# Estimates from a network trained on simulations for real and hypothetical materials (not simulated directly)

MnSnF4 (space group C2), absolute temperature 300 K; ML-r2SCAN+U; isotopically pure lattice thermal conductivity: 1.07 W/(m K)
Cs8Mg3NiO12 (space group Cmcm), absolute temperature 300 K; ML-r2SCAN+U; isotopically pure lattice thermal conductivity: 0.85 W/(m K)
Sr3USc2P6 (space group C2/m), at 300 K; ML-r2SCAN+rVV10; isotopically pure lattice thermal conductivity: 7.7 W/(m K)
GdScSe3 (space group R3m), temperature: 300; ML-r2SCAN+rVV10; mean lattice thermal conductivity with one isotope of each element at 300 K by the Boltzmann equation in r2SCAN: 4.3 W/(m K)